# Predictions of a model fitted to DFT (not simulated directly)

With ML-HSE06, we obtain for triclinic Sr3LaTc2W2O12 (space group P1) a refractive index of 2.6.

Calculations on rhombohedral SnBi2O5 (space group R-3) with ML-r²SCAN, of the electrons alone, at long wavelengths yield a refractive index of 2.3.

With ML-r²SCAN+U and HSE06, we obtain for monoclinic Ga2Fe4O9 (space group C2/c) a refractive index of 2.2.

With ML-PBE0, of the electrons alone, at long wavelengths, we obtain for Sr(N3)Cl (space group P-6m2) a refractive index of 1.7.

Calculations on hexagonal Na2LiCNO3F6 (space group P63/mmc) with ML-HSE06 yield a refractive index of 1.40.

Calculations on monoclinic Y2Ag2Se3S (space group C2) with ML-r2SCAN yield a refractive index of 2.8.

With ML-HSE06, we obtain for monoclinic Mg2V2O7 (magnesium pyrovanadate) (space group C2/m) a refractive index of 2.0.

With ML-r²SCAN, of the electrons alone, at long wavelengths, we obtain for hexagonal CaIn2P2 (space group P63/mmc) a refractive index of 3.2.

Calculations on monoclinic Y6SO12 (space group C2) with ML-HSE06 yield a refractive index of 1.9.

With ML-HSE06, we obtain for rhombohedral GePtF6 (space group R-3) a refractive index of 1.62.

With ML-HSE06, we obtain for Zn2AlSbO6 (space group R3) a refractive index of 1.9.

Calculations on orthorhombic Ca4ZnCuF12 (space group Cmce) with ML-r²SCAN and HSE06 yield a refractive index of 1.47.

Calculations on monoclinic SrZnB2O5 (space group P21/c) with ML-r²SCAN, of the electrons alone, at long wavelengths yield a refractive index of 1.7.

With ML-PBEsol+U, we obtain for monoclinic Co7CaIr2O12 (space group P21/c) a refractive index of 2.8.

With ML-r²SCAN+U and HSE06, we obtain for CsAg2FeV2O8 (space group P-3) a refractive index of 2.1.

With ML-HSE06, we obtain for Nd7YO12 (space group I212121) a refractive index of 1.9.

Calculations on Tl2S (space group Pn-3m) with ML-HSE06 yield a refractive index of 3.3.

With ML-r2SCAN, we obtain for FrCr5S8 (space group C2/m) a refractive index of 3.0.

Calculations on monoclinic MgMnV4O12 (space group C2) with ML-HSE06 yield a refractive index of 1.9.

With ML-r²SCAN+rVV10 and HSE06, we obtain for triclinic C16H12NiP8 (space group P-1) a refractive index of 2.1.

With ML-r²SCAN and r²SCAN+rVV10, we obtain for monoclinic Sr2PdCl6 (space group P21/c) a refractive index of 1.9.

Calculations on monoclinic TiW2O6 (space group P21) with ML-HSE06, on the structure from r²SCAN+U, of the electrons alone, at long wavelengths yield a refractive index of 3.0.

Calculations on triclinic Li2GdAlNb20O32 (space group P1) with ML-r²SCANh, of the electrons alone, at long wavelengths yield a refractive index of 2.7.

Calculations on triclinic Rb2Mo2O7 (rubidium dimolybdate) (space group P-1) with ML-r2SCAN yield a refractive index of 1.7.

Calculations on triclinic Si16H12CrS8 (space group P-1) with ML-HSE06 yield a refractive index of 2.3.

With ML-r2SCAN, we obtain for tetragonal LaBiRh2O6 (space group I4/m) a refractive index of 3.0.

With ML-r²SCANh, of the electrons alone, at long wavelengths, we obtain for triclinic BaIn2GeS6 (space group P1) a refractive index of 2.3.

Calculations on rhombohedral CaMn3O7 (space group R-3) with ML-r²SCAN+U and HSE06 yield a refractive index of 2.2.

Calculations on orthorhombic SrY4MoS4O5 (space group Pbcn) with ML-r2SCAN yield a refractive index of 2.4.

With ML-HSE06, of the electrons alone, at long wavelengths, we obtain for trigonal BaGe4O9 (barium tetragermanate) (space group P321) a refractive index of 1.8.

Calculations on tetragonal Zn4TeSe2S (space group I-42m) with ML-r2SCAN yield a refractive index of 2.6.

With ML-r²SCAN+rVV10 and HSE06, we obtain for tetragonal C8H24N4P4 (space group I41/a) a refractive index of 1.62.